Estimated by a model fitted to DFT

[ML-estimated r2SCAN+rVV10] tetragonal Ti₂N(110) covered by cubic VN(100): work per unit area to separate the interface into two free surfaces = 4.02 J/m²
[ML-estimated r2SCAN+rVV10] Pnma Co2Si(101) on Pm-3m CsPbF3(100) (remark: this method failed a lab check: work of separation): work per unit area to separate the interface into two free surfaces = 1.01 J/m²
[ML-estimated r2SCAN+rVV10] interface between TiAl(101) and rock salt-structured NbC(110) (remark: this method has passed no lab check, and failed one on pairs that react): reversible work per unit area to separate the interface into two free surfaces = 4.14 J/m²
[ML-estimated r2SCAN+rVV10] rhombohedral YOF(011̄2) covered by hexagonal Zr(101̄1) (remark: this method failed a lab check: work of separation): work per unit area to separate the interface into two free surfaces = 1.55 J/m²
[ML-estimated r2SCAN+rVV10] hexagonal Ru₂B₃(101̄0) covered by cubic FeRh(110): work per unit area to separate the interface into two free surfaces = 4.59 J/m²
[ML-estimated r2SCAN+rVV10] rhombohedral NaScO₂(0001) covered by cubic Fe₄N(111) (remark: this method failed a lab check: work of separation): work per unit area to separate the interface into two free surfaces = 0.59 J/m²
[ML-estimated r2SCAN+rVV10] cubic Cu(100) covered by cubic YPt₃(110): work per unit area to separate the interface into two free surfaces = 3.71 J/m²
[ML-estimated r2SCAN+rVV10] W(100) [Im3̄m] covered by cubic SrHg(100): work per unit area to separate the interface into two free surfaces = 2.36 J/m²
[ML-estimated r2SCAN+rVV10] Pm-3m YbHg(110) on Pnma CaTiO3(100) (remark: this method failed a lab check: work of separation): work per unit area to separate the interface into two free surfaces = 1.94 J/m²
[ML-estimated r2SCAN+rVV10] R-3c Al6Ge5(10-11) on Pna21 ZnGeN2(010): work per unit area to separate the interface into two free surfaces = 2.54 J/m²
[ML-estimated r2SCAN+rVV10] I-4 Cu2ZnSnS4(100) on Pca21 CoAsS(100): work per unit area to separate the interface into two free surfaces = 0.92 J/m²
[ML-estimated r2SCAN+rVV10] Cmcm FeAl6(111) on Fd-3m LiGa(100): work per unit area to separate the interface into two free surfaces = 1.6 J/m²
[ML-estimated r2SCAN+rVV10] interface between Rh(111) and rock salt-structured KBr(110) (remark: this method failed a lab check: a work of adhesion's change between two substrates): reversible work per unit area to separate the interface into two free surfaces = 0.58 J/m²
[ML-estimated r2SCAN+rVV10] rhombohedral KNO₃(112̄0) covered by orthorhombic SrCaGe(001): work per unit area to separate the interface into two free surfaces = 1.04 J/m²
[ML-estimated r2SCAN+rVV10] interface between K(110) and rutile-structured MgF₂(100) (remark: this method failed a lab check: a work of adhesion's change between two substrates): reversible work per unit area to separate the interface into two free surfaces = 0.39 J/m²
[ML-estimated r2SCAN+rVV10] hexagonal Nb₃Se₄(101̄0) covered by hexagonal Zr₅Si₃(101̄0): work per unit area to separate the interface into two free surfaces = 2.23 J/m²
[ML-estimated r2SCAN+rVV10] cubic Na(111) covered by hexagonal Hf₃Al₃C₅(0001): work per unit area to separate the interface into two free surfaces = 1.21 J/m²
[ML-estimated r2SCAN+rVV10] rhombohedral Tl₂O(0001) covered by hexagonal LaGa₂(0001) (remark: this method failed a lab check: work of separation): work per unit area to separate the interface into two free surfaces = 1.2 J/m²
[ML-estimated r2SCAN+rVV10] monoclinic ZrS₃(001) covered by tetragonal TiAl₃(112) (remark: this method failed a lab check: work of separation): work per unit area to separate the interface into two free surfaces = 1.16 J/m²
[ML-estimated r2SCAN+rVV10] hexagonal MnTe(0001) covered by cubic Au(110) (remark: this method failed a lab check: work of separation): work per unit area to separate the interface into two free surfaces = 1.29 J/m²
[ML-estimated r2SCAN+rVV10] cubic Na₂Te(111) covered by hexagonal AlB₂(0001) (remark: this method failed a lab check: work of separation): work per unit area to separate the interface into two free surfaces = 0.43 J/m²
[ML-estimated r2SCAN+rVV10] orthorhombic Bi₂SiO₅(110) covered by orthorhombic LaGaO₃(001): work per unit area to separate the interface into two free surfaces = 1.37 J/m²
[ML-estimated r2SCAN+rVV10] I-4 Ni3P(110) on R-3m CuCrO2(1-102) (remark: this method failed a lab check: work of separation): work per unit area to separate the interface into two free surfaces = 1.45 J/m²
[ML-estimated r2SCAN+rVV10] orthorhombic MgSiN₂(100) covered by rhombohedral RbLuS₂(101̄1): work per unit area to separate the interface into two free surfaces = 0.56 J/m²